According to ML-r²SCAN, the Hf/AlGaN2 (10-10) interface has an interfacial energy of -2.17 J/m^2. At the ML-r²SCAN level, the Y5Ge3/Si (001) interface shows an interfacial energy of 0.26 J/m^2. At the ML-r²SCAN level, the CoGa/AlN (10-10) interface shows an interfacial energy of 1.95 J/m^2. According to ML-r²SCAN, the TiPt8/AlN (10-10) interface has an interfacial energy of 1.82 J/m^2. According to ML-r²SCAN, the ErSi/InGaAs2 (001) interface has an interfacial energy of -0.41 J/m^2. At the ML-r²SCAN level, Zr2Pd on Si(111), with segregated In shows an interfacial energy of -0.15 J/m^2. According to ML-r²SCAN, the ErZn12/H-terminated diamond (001) interface has an interfacial energy of 1.27 J/m^2. According to ML-r²SCAN, the YTe/Si (001) interface has an interfacial energy of 0.47 J/m^2.